Approximate values from a learned model for materials that may not exist (not simulated directly)

Formula & Space group & Case & Functional & Remark & Result \\
\hline
cubic K$_2$PtBr$_6$ & Fm$\bar{3}$m, No. 225 & - & ML-r2SCAN+rVV10 & without LO-TO splitting & top optical phonon 238 cm⁻¹ \\
monoclinic Ca$_9$Y$_2$O$_{12}$ & C2/m, No. 12 & - & ML-r2SCAN, averaged at 300 K, over all directions & - & mean hole mass 2.33 mₑ \\
a-Ge$_{0.47}$As$_{0.25}$Se$_{0.28}$ & - & - & ML-r2SCAN+rVV10 & a learned potential made the glass & Young's modulus 41.1 GPa \\
CsLuMgTe3 & Cmcm & (150) surface & ML-r2SCAN+rVV10 & - & ionization potential 4.68 eV \\
RuO$_2$(100) on top of PdS$_2$(001) & - & - & ML-r2SCAN+rVV10 & this method failed a lab check & work of separation 0.49 J/m² \\
orthorhombic Ba$_2$TbInTe$_5$ & Cmc2$_1$, No. 36 & - & ML-r2SCAN+rVV10 & - & mean electron mass 0.263 electron masses \\
orthorhombic CaMg$_7$Co$_5$ & Imm2, No. 44 & - & ML-DFT-r2SCAN & - & estimated band gap 0.00 eV \\
amorphous Si74Al22Co4 oxynitride with 16% N & - & - & ML-r2SCAN with HSE06's shift & a learned potential made the glass; this method failed a lab check & estimated Tauc gap 5.15 eV \\
triclinic MgCr$_4$SeS$_6$ & P$\bar{1}$, No. 2 & - & ML-DFT-r2SCAN & - & mean electron mass 1.31 electron masses \\
hexagonal YScH$_2$Br$_4$ & P$\bar{6}$m2, No. 187 & (30$\bar{3}$1)-oriented surface & ML-DFT-r2SCAN & - & surface energy 0.23 J/m² \\
monoclinic Li$_2$Au$_2$SiSe$_6$ & Cc, No. 9 & (100)-oriented surface & ML-DFT-r2SCAN & - & surface energy 0.17 J/m² \\
orthorhombic RhCuSi & Pnma, No. 62 & (010)-oriented surface & ML-DFT-PBEsol & - & work function 4.90 eV \\
trigonal Ga$_3$BP$_4$H$_4$ & P3m1, No. 156 & - & ML-DFT-r2SCAN & - & mean electron mass 0.42 electron masses \\
ErS/Si(001) contact & - & - & ML-DFT-r2SCAN & - & interface energy 0.74 J/m² \\
Pm-3m Cu3Au(111) on C2/c Bi2Se3O10(110) & - & - & ML-r2SCAN+rVV10 with HSE06 band edges & this method failed a lab check & electron barrier 1.37 eV \\
Mo3SiN & Cmcm & - & ML-DFT-r2SCAN & - & resistivity at 300 K 58 μΩ cm \\
GeSe(001)/Ta$_2$O$_5$(110) interface & - & - & ML-r2SCAN+rVV10 with HSE06 band edges & - & valence offset (film less substrate) 2.82 eV \\
rhombohedral Ba$_6$Sb$_7$ & R$\bar{3}$m, No. 166 & - & ML-DFT-r2SCAN & - & estimated band gap 0.00 eV \\
monoclinic Sr$_2$Y$_6$GeN$_5$ & C2/m, No. 12 & - & ML-DFT-r2SCAN & - & shear modulus 53 GPa \\
W(110) on B-ended Mo2B(001) (CuAl2 structure) & - & - & ML-r2SCAN+rVV10 & this method failed a lab check & work of separation 5.62 J/m² \\
LuNiSb(110)/Ta$_3$N$_5$(001) interface & - & - & ML-r2SCAN+rVV10 with HSE06 band edges & - & valence offset (film less substrate) 2.04 eV \\
trigonal Fe$_2$GaF$_9$ & P$\bar{3}$m1, No. 164 & (0001)-oriented surface, from the bulk band edges & ML-r2SCAN+U & - & ionization potential 11.33 eV \\
tetragonal HfTaNb$_2$C$_2$N$_2$ & I4/mmm, No. 139 & - & ML-DFT-r2SCAN & - & bulk modulus 313 GPa \\
trigonal CrMoN$_2$ & P$\bar{3}$m1, No. 164 & - & ML-DFT-r2SCAN & - & energy of formation -0.62 eV per atom \\
triclinic Ca$_2$Al$_2$Se$_2$S$_3$ & P1, No. 1 & - & ML-DFT-HSE06 & - & estimated band gap 3.80 eV \\
orthorhombic K$_9$AlB$_{10}$As$_{14}$ & P222, No. 16 & - & ML-DFT-r2SCAN & - & static permittivity 8.6 \\
1L-MoSe$_2$/V(110) interface & - & - & ML-r2SCAN+rVV10 with HSE06 band edges & this method failed a lab check & electron barrier 0.84 eV \\
trigonal SrCa$_2$P$_2$ & P$\bar{3}$m1, No. 164 & N on the Sr site & ML-DFT-HSE06 & further charges may be stable & transition level above valence band (0/-1) 1.08 eV \\
Pm-3m Fe4N(110) on Pnma PbCl2(001) & - & - & ML-r2SCAN+rVV10 with HSE06 band edges & this method failed a lab check & electron barrier 0.93 eV \\
triclinic FeGeF$_6$ & P$\bar{1}$, No. 2 & (212)-oriented surface, from the bulk band edges & ML-DFT-HSE06 & - & ionization potential 7.53 eV \\
Na$_2$Te(111) covered by CrB$_4$(100) & - & - & ML-r2SCAN+rVV10 with HSE06 band edges & this method failed a lab check & electron barrier 0.33 eV \\
tetragonal Gd$_2$WSiO$_8$ & I$\bar{4}$, No. 82 & - & ML-DFT-HSE06 & - & estimated band gap 4.64 eV \\